Formula, Functional, Interfacial energy [J/m2]
W on AlP(110), ML-r2SCAN, 1.94
AlGaSb2(110) with an Os overlayer, ML-r2SCAN, 1.44
ZnO(10-10) with a TaNi2 overlayer, ML-r2SCAN, 0.79
α-Ga2O3(11-20) with an YCu2 overlayer, ML-r2SCAN, -4.24
ZnO(10-10) with a MoSi2 overlayer, ML-r2SCAN, 1.35
InP(100) with an IrO2 overlayer, ML-r2SCAN, -2.13
ZrZn on AlN(000-1), ML-r2SCAN, 1.86
"Si(111) with a HfSn overlayer, with interfacial Ca", ML-r2SCAN, 0.15